crystal; symmetry; system; method; work function [eV]
Li2NiPdH6; Fm-3m; (210) surface; ML-r2SCAN; 4.0
trigonal dititanium carbide(20-25) surface; R-3m; -; ML-RPBE; 3.6